trigonal TcTi$_{2}$Mn$_{3}$O$_{9}$ in P3c1 by ML-r²SCAN+U => shear modulus 80 GPa
monoclinic Mo$_{2}$AgYO$_{8}$ in C2/m by ML-r²SCAN => formation energy from the elements -2.3 eV per atom